Machine-learning estimates, not calculations

monoclinic HfO2 (P21/c), Sc on Hf's site next to interstitial N by ML-HSE (remark: shallow levels aren't counted) -> ε(2-/4-) − E_v 3.94 eV
4H-SiC (P63mc), Sc on Si's site next to Te on C's site by estimated HSE (remark: shallow levels aren't counted) -> E_c − ε(1+/1-) 0.28 eV
cubic diamond (C), complex of a substitutional oxygen atom and chromium in an interstitial position (O_C–Crᵢ) by ML-predicted HSE -> binding energy of the complex (Fermi energy at the conduction band edge, > 0 is attractive) 4.97 eV
zinc-blende GaAs (F4̄3m), complex of manganese at the gallium position and zinc at the gallium position (Mn_Ga–Zn_Ga) by surrogate HSE -> binding energy of the complex ((Mn_Ga-Zn_Ga)[1-] from Mn_Ga[0] + Zn_Ga[1-], > 0 is attractive) 0.06 eV